Estimated by a model fitted to DFT

Calculations on Ru2B3(10-10) on SrO(100) with ML-estimated r2SCAN+rVV10 (remark: this method failed a lab check: work of separation) yield an interfacial work of separation of 1.19 J m-2. With ML-estimated r2SCAN+rVV10, we obtain for the Hf(0001)/Ti-ended tetragonal perovskite-structured PbTiO3(100) interface (remark: this method failed a lab check: a work of adhesion's change between two substrates) an interfacial work of separation of 3.11 J m-2.